The numbers that follow are not calculations or measurements: all are machine-learned estimates of what the specified method would give. Some random noise has been added.

For the complex formed when an interstitial Ta atom joins the vacancy-dopant cluster SbV in Ge (germanium), the surrogate HSE06 hybrid DFT interstitial trapping energy (energy before capture minus energy after, neutral charge states throughout) is about 3.0 eV.
Surrogate HSE06 hybrid DFT | a Fe–Li defect pair (Fe_Ge–Liᵢ) in diamond-cubic germanium (Fd-3m) | pairing energy for neutral pair from neutral constituents (positive if bound) | about 1.3 eV
For reference, the surrogate HSE06 hybrid DFT E_bind (positive if bound) for neutral defects for interstitial fluorine adjacent to hafnium replacing germanium in zinc blende SiGe (F-43m, alloy in an ordered configuration) is 1.7 eV.
Within the surrogate HSE06 hybrid DFT approximation, the binding energy Eb for neutral defects (positive if bound) for the Be(Si)-Be(Si) complex in zincblende Si0.5Ge0.5 (F-43m, #216, ordered alloy structure) takes the value 0.3 eV.
As for the complex formed when an extra Pt atom between lattice sites joins a monovacancy with two Zn substituted in its first shell in germanium (Ge), the incremental binding energy (separate cluster and interstitial minus the combined complex, all neutral) with surrogate HSE06 hybrid DFT comes out at about 3.08 eV.
Modelling Pt on Si's site next to Y on Si's site in zinc-blende SiGe (F-43m, an ordered alloy) with surrogate HSE06 hybrid DFT, one finds that the binding energy (positive if they attract) (between neutral defects) is about 1.23 eV.
The surrogate HSE06 hybrid DFT data give the interstitial trapping energy for a single N interstitial attached to a dopant-vacancy complex of composition Te2V in silicon-I (remark: all defects neutral) as about 2.9 eV.
Turning to a vacancy whose nearest neighbours include two In and two Mg in diamond cubic silicon (Fd-3m, No. 227), the surrogate HSE06 hybrid DFT total binding energy (neutral cluster relative to all its separate neutral parts, positive if bound) amounts to 6.87 eV.
The predicted interstitial-to-cluster binding energy for interstitial Cr attached to a single SnV defect in diamond cubic Si (Fd-3m) (remark: all defects neutral), using surrogate HSE06 hybrid DFT, is about 2.24 eV.
The value we adopt for the surrogate HSE06 hybrid DFT E_bind (isolated defects minus complex) for neutral pair from neutral constituents of Na on Si's site next to interstitial Nb in zinc-blende SiGe (F-43m, an ordered alloy) is 2.3 eV.
Estimated binding energy (positive if they attract) (between neutral defects) for the Sᵢ-Auᵢ associate in zinc-blende Si₀.₅Ge₀.₅ (an ordered alloy) (surrogate HSE06 hybrid DFT): 0.8 eV.
